Properties predicted by machine learning (not simulated directly)

## Ba2ZrO4(110) [I4/mmm] with a tungsten(111) [Im-3m] overlayer
ML-r2SCAN+rVV10 with HSE06 band edges results
remark: this method failed a lab check
Ec − EF at the interface: 0.9 eV

## amorphous Ag23Si14S63
ML-r2SCAN+rVV10 results
remark: a learned potential made the glass
per-atom formation energy: -0.3 eV atom⁻¹